* Co–Si–B glass (12 at.% Co, 84 at.% Si and 4 at.% B, mass density 2.417 g cm⁻³): ML-DFT-r2SCAN (remark: a learned potential made the glass) static dielectric constant 19.3
* K3Tl3CaI8 (space group P1): ML-r²SCAN+rVV10 hole mass 1.66 m_e